According to ML-r²SCAN+rVV10 shifted to the HSE06 gap, YAuSnSeP2 [P-1] has an E_onset (direct absorption, α = 1/μm) of 1.03 eV.

At the ML-r²SCAN+U shifted to the HSE06 gap level, MgGaAsO4 [P41] shows an E_onset (direct absorption, α = 1/μm) of 5.04 eV.

At the ML-r²SCAN+rVV10 shifted to the HSE06 gap level, Rb₂NaZr₂AgCl₁₂ [#163] shows an E_onset (direct absorption, α = 1/μm) of 4.06 eV.

At the ML-r²SCAN+rVV10 shifted to the HSE06 gap level, PuSe₁₀O₂N₂H₁₀Cl₄ [#2] shows an E_onset (direct absorption, α = 1/μm) of 1.95 eV.

According to ML-r²SCAN shifted to the HSE06 gap, BaCaNbN₃ [#15] has an E_onset (direct absorption, α = 1/μm) of 2.85 eV.

According to ML-r²SCAN+U shifted to the HSE06 gap, BiVGeO₅ [#2] has an E_onset (direct absorption, α = 1/μm) of 2.92 eV.

At the ML-r²SCAN+rVV10 shifted to the HSE06 gap level, Au₂Se₁₈BrCl₆ [#2] shows an E_onset (direct absorption, α = 1/μm) of 1.05 eV.

According to ML-r²SCAN shifted to the HSE06 gap, AgVF₆ [#132] has an E_onset (direct absorption, α = 1/μm) of 2.76 eV.

At the ML-r²SCAN+U shifted to the HSE06 gap level, ZnCr2SnO6 [R3] shows an E_onset (direct absorption, α = 1/μm) of 4.23 eV.

According to ML-r²SCAN shifted to the HSE06 gap, BrLiSnF₆ [#149] has an E_onset (direct absorption, α = 1/μm) of 4.49 eV.

According to ML-r²SCAN shifted to the HSE06 gap, Ba₂AcNbO₆ [#156] has an E_onset (direct absorption, α = 1/μm) of 4.91 eV.

According to ML-r²SCAN shifted to the HSE06 gap, ZnBeAlSi₂N₅ [#1] has an E_onset (direct absorption, α = 1/μm) of 5.98 eV.

At the ML-r²SCAN shifted to the HSE06 gap level, SnGeO₃ [#2] shows an E_onset (direct absorption, α = 1/μm) of 3.23 eV.

According to ML-r²SCAN shifted to the HSE06 gap + spin-orbit coupling, Li₄SeBr₆ [#44] has an E_onset (direct absorption, α = 1/μm) of 2.85 eV.

According to ML-r²SCAN+rVV10 shifted to the HSE06 gap, ThF₂Br₂ [#120] has an E_onset (direct absorption, α = 1/μm) of 5.26 eV.

According to ML-r²SCAN+rVV10 shifted to the HSE06 gap, PdOS [#166] has an E_onset (direct absorption, α = 1/μm) of 1.79 eV.

At the ML-r²SCAN shifted to the HSE06 gap level, Sr6CaHf(BO3)6 [R-3] shows an E_onset (direct absorption, α = 1/μm) of 6.83 eV.

At the ML-r²SCAN shifted to the HSE06 gap level, NaBiZn₂O₄ [#119] shows an E_onset (direct absorption, α = 1/μm) of 1.79 eV.

At the ML-r²SCAN+U+rVV10 shifted to the HSE06 gap level, W2H18RuN2O12S2 [P-1] shows an E_onset (direct absorption, α = 1/μm) of 3.33 eV.

At the ML-r²SCAN+rVV10 shifted to the HSE06 gap level, Tl₅Ag₃(Se₂S₆)₂ [#15] shows an E_onset (direct absorption, α = 1/μm) of 2.14 eV.

According to ML-r²SCAN shifted to the HSE06 gap, La₂SNbN₅ [#36] has an E_onset (direct absorption, α = 1/μm) of 2.02 eV.

At the ML-r²SCAN shifted to the HSE06 gap level, Am₃MnAlS₇ [#173] shows an E_onset (direct absorption, α = 1/μm) of 1.77 eV.

According to ML-r²SCAN+U+rVV10 shifted to the HSE06 gap, HgICl [#12] has an E_onset (direct absorption, α = 1/μm) of 3.14 eV.

According to ML-r²SCAN+rVV10 shifted to the HSE06 gap, LaGd₃Br₃Cl₉ [#148] has an E_onset (direct absorption, α = 1/μm) of 5.30 eV.

At the ML-r²SCAN shifted to the HSE06 gap level, RaCa₃Bi₄Te₁₂ [#1] shows an E_onset (direct absorption, α = 1/μm) of 1.14 eV.

At the ML-r²SCAN shifted to the HSE06 gap level, AlGaCuAuS₄ [#8] shows an E_onset (direct absorption, α = 1/μm) of 2.17 eV.

At the ML-r²SCAN shifted to the HSE06 gap + spin-orbit coupling level, LiTa2O5F [P4/mmm] shows an E_onset (direct absorption, α = 1/μm) of 4.46 eV.

According to ML-r²SCAN+rVV10 shifted to the HSE06 gap, Pb₃O₂(SO₃) [#36] has an E_onset (direct absorption, α = 1/μm) of 3.90 eV.

According to ML-r²SCAN shifted to the HSE06 gap, K₂Na₃P₃O₁₀ [#15] has an E_onset (direct absorption, α = 1/μm) of 7.63 eV.

According to ML-r²SCAN shifted to the HSE06 gap, AgLi₂AsS₄ [#2] has an E_onset (direct absorption, α = 1/μm) of 2.91 eV.

At the ML-r²SCAN shifted to the HSE06 gap level, Rb3Na3Sn2F14 [Cm] shows an E_onset (direct absorption, α = 1/μm) of 7.53 eV.

According to ML-r²SCAN shifted to the HSE06 gap, GdC₆N₉ [#63] has an E_onset (direct absorption, α = 1/μm) of 5.17 eV.